(001) monoclinic HfSe<sub>3</sub> surface (space group P2<sub>1</sub>/m), from the bulk band edges by ML-r2SCAN+rVV10 -> valence band maximum below the vacuum level 5.57 eV
(010) monoclinic C<sub>6</sub>F<sub>6</sub> surface (space group P2<sub>1</sub>/c) by ML-r2SCAN+rVV10 -> γ<sub>surf</sub> 0.14 J m-2